Compound & Method & Remark & Result \\
\hline
interface between amorphous ScYO$_3$ and GaAs & ML-r2SCAN with hybrid band edges & a learned potential made the glass; this method failed a lab check & CBO (ScYO$_3$ − GaAs) 1.94 eV \\
interface between amorphous Hf$_{0.6}$Sc$_{0.4}$O$_{1.8}$ and GaN & ML-r2SCAN with hybrid band edges & a learned potential made the glass; this method failed a lab check & CBO (Hf$_{0.6}$Sc$_{0.4}$O$_{1.8}$ − GaN) 1.82 eV \\
interface between amorphous TmO$_{1.09}$N$_{0.27}$ and 4H-SiC & ML-r2SCAN with hybrid band edges & a learned potential made the glass; this method failed a lab check; 4f levels left out & CBO (Tm$_1$O$_{1.09}$N$_{0.27}$ − 4H-SiC) -0.17 eV \\
amorphous B2Ca2O5 on Si & ML-r2SCAN with hybrid band edges & a learned potential made the glass; this method failed a lab check & CBO (B$_2$Ca$_2$O$_5$ − Si) 2.16 eV \\
interface between amorphous Ti$_{0.9}$Zn$_{0.1}$O$_{1.9}$ and GaAs & ML-r2SCAN with hybrid band edges & a learned potential made the glass; this method failed a lab check & CBO (Ti$_{0.9}$Zn$_{0.1}$O$_{1.9}$ − GaAs) 0.65 eV \\
interface between amorphous Zn$_{0.9}$Ti$_{0.1}$O$_{1.1}$ and 4H-SiC & ML-r2SCAN with hybrid band edges & a learned potential made the glass; this method failed a lab check & CBO (Zn$_{0.9}$Ti$_{0.1}$O$_{1.1}$ − 4H-SiC) -1.60 eV \\
amorphous Lu0.7Hf0.3O1.41N0.16 on GaN & ML-r2SCAN with hybrid band edges & a learned potential made the glass; this method failed a lab check & CBO (Lu$_{0.7}$Hf$_{0.3}$O$_{1.41}$N$_{0.16}$ − GaN) 1.45 eV \\
interface between amorphous Ga$_{0.9}$Hf$_{0.1}$O$_{1.13}$N$_{0.28}$ and 4H-SiC & ML-r2SCAN with hybrid band edges & a learned potential made the glass; this method failed a lab check & CBO (Ga$_{0.9}$Hf$_{0.1}$O$_{1.13}$N$_{0.28}$ − 4H-SiC) -0.95 eV \\
interface between amorphous Sm$_{0.6}$Hf$_{0.4}$O$_{1.46}$N$_{0.16}$ and GaN & ML-r2SCAN with hybrid band edges & a learned potential made the glass; this method failed a lab check; 4f levels left out & CBO (Sm$_{0.6}$Hf$_{0.4}$O$_{1.46}$N$_{0.16}$ − GaN) 1.50 eV \\
amorphous Pr0.8Ga0.2O1.5 on GaN & ML-r2SCAN with hybrid band edges & a learned potential made the glass; this method failed a lab check; 4f levels left out & CBO (Pr$_{0.8}$Ga$_{0.2}$O$_{1.5}$ − GaN) 1.42 eV \\
amorphous Zn0.6Ge0.4O1.4 on 4H-SiC & ML-r2SCAN with hybrid band edges & a learned potential made the glass; this method failed a lab check & CBO (Zn$_{0.6}$Ge$_{0.4}$O$_{1.4}$ − 4H-SiC) -0.93 eV \\
interface between amorphous NdO$_{1.09}$N$_{0.27}$ and 4H-SiC & ML-r2SCAN with hybrid band edges & a learned potential made the glass; this method failed a lab check; 4f levels left out & CBO (Nd$_1$O$_{1.09}$N$_{0.27}$ − 4H-SiC) -0.41 eV \\
interface between amorphous BiO$_{1.29}$N$_{0.14}$ and single-layer MoS$_2$ & ML-r2SCAN with hybrid band edges & a learned potential made the glass; this method failed a lab check & CBO (Bi$_1$O$_{1.29}$N$_{0.14}$ − MoS$_2$) 1.06 eV \\
amorphous Al0.5Ta0.5O1.71N0.19 on Si & ML-r2SCAN with hybrid band edges & a learned potential made the glass; this method failed a lab check & CBO (Al$_{0.5}$Ta$_{0.5}$O$_{1.71}$N$_{0.19}$ − Si) 0.72 eV \\
interface between amorphous Nd$_{0.8}$Si$_{0.2}$O$_{1.6}$ and Si & ML-r2SCAN with hybrid band edges & a learned potential made the glass; this method failed a lab check; 4f levels left out & CBO (Nd$_{0.8}$Si$_{0.2}$O$_{1.6}$ − Si) 2.06 eV \\
interface between amorphous B$_{0.7}$Ti$_{0.3}$O$_{1.65}$ and GaN & ML-r2SCAN with hybrid band edges & a learned potential made the glass; this method failed a lab check & CBO (B$_{0.7}$Ti$_{0.3}$O$_{1.65}$ − GaN) 1.90 eV \\